cubic LiGeB3(111) in Pa-3, no. 205 was studied in ML-r²SCAN, where its surface energy σ equals 1.52 J/m².
Within ML-r²SCAN, monoclinic MgPd3Au in C2/c, no. 15 is found to have a ħω_p of 4.71 eV.